These calculated values have been blurred a little, so none is exact.

Density functional theory with approximate PBE0 puts the transition level above valence band (-1/-2) for a vacancy of O next to a vacancy of Si in Si2N2O (Cmc21) at 3.58 eV.
At the approximate hybrid DFT (HSE06) level, the transition level above valence band (-1/-4) for Hf_Zr–v_Zr in m-ZrO2 (remark: the host may rearrange around Hf_Zr–v_Zr(-1); Hf_Zr–v_Zr can rearrange into a lower defect) is 1.74 eV.
Going by approximate hybrid DFT (HSE06), the transition level above valence band (0/-1) for C_N–Mg_B in h-BN (#194) (remark: C_N–Mg_B(-1) has rearranged away from the named sites) should be about 2.22 eV.
Note that the approximate DFT (r2SCAN) transition level above valence band (-2/-3) for Ga_Zr–v_O in baddeleyite (ZrO2) is 4.63 eV.
Based on approximate PBE0, the transition level above valence band (+1/0) for C_N–Si_Al in wurtzite AlN is estimated at about 1.74 eV.
